Neither calculated nor measured, every value below is a machine-learned model's estimate of what the named method would find. Some random noise has been added.

Estimated association energy (energy released on pairing, with all species neutral) for substitutional B on the Ga site paired with one O atom in an interstitial position at nearest-neighbour distance in InGaZnO4 (P2/m) (estimated HSE06): about 0.5 eV.
For the 1NN complex of Cl at an interstitial site with the Cr_i defect in rutile GeO2, we find the estimated HSE06 pair dissociation energy (energy needed to split the neutral pair into isolated neutral defects) to be 3.6 eV.
Note on the H interstitial in the first coordination shell of Pt at an interstitial site in WSe2 (P63/mmc): defect-pair binding energy (all species neutral, positive for attraction) with estimated HSE06 is about 0.98 eV.
If you need the neutral-pair binding energy (positive when the pair is more stable than its separate neutral parts) for the 1NN complex of Li at an interstitial site with substitutional As on the O site in GeO2 (P42/mnm), estimated HSE06 gives 1.4 eV.
In the estimated HSE06 description of the W interstitial next to Sn at a site normally held by B in BN (P63/mmc), the pair binding energy (energy of the isolated neutral defects minus that of the neutral pair) is about 1.8 eV.
Property: pairing energy (isolated neutral defects minus neutral pair, positive if bound); system: a pair of adjacent defects in CeO2 (Fm-3m) comprising the Mn interstitial and the Co_i defect; estimated HSE06 value: 1.22 eV.
Applied to a complex of vanadium occupying one In site and Se at a site normally held by O at nearest-neighbour separation in In2O3, estimated HSE06 gives the binding energy (drop in energy from two distant neutral defects to one neutral pair) as 0.5 eV.
The estimated HSE06 data give the binding energy (neutral pair relative to its separate neutral parts, positive if bound) for rhombohedral LaAlO3 containing one Sb atom in place of a host Al atom and W at an interstitial site as nearest neighbours as 0.65 eV.
Estimated neutral-state binding energy for the nearest-neighbour configuration of an interstitial Mo atom and the H interstitial in SiC (F-43m) (estimated HSE06): about 1.82 eV.
Modelling the P_O substitutional defect in the first coordination shell of a single Al interstitial in monoclinic HfO2 with estimated HSE06, one finds that the pairing energy (isolated neutral defects minus neutral pair, positive if bound) is about 3.0 eV.
Applied to the defect formed when the V_Se defect captures the O_i defect in ZnSe, estimated HSE06 gives the pair binding energy (neutral charge states, negative if unbound) as 5.65 eV.
For the binding energy of CdTe with a single Cd vacancy sitting right next to C substituting for Cd (remark: all defects neutral), estimated HSE06 yields 1.1 eV.
For a system consisting of the first-neighbour pair formed by a single B atom replacing Zr and an extra Nb atom between lattice sites in monoclinic ZrO2, the estimated HSE06 binding energy (cost of moving the two defects far apart, all species neutral) is 6.7 eV.
Estimated HSE06 predicts the pairwise binding energy for bixbyite In2O3 with B occupying one In site sitting right next to F at a site normally held by O (remark: all defects neutral) to be about 0.76 eV.
In this work, the binding energy (energy released when two neutral defects form a neutral pair) for the Ag interstitial with Cu on the Zr sublattice as its nearest neighbour in zircon, ZrSiO4 at the estimated HSE06 level is 6.4 eV.
The estimated HSE06 binding energy (energy released when two neutral defects form a neutral pair) for interstitial Co in the first coordination shell of the Pt_i defect in CdTe is 1.6 eV.
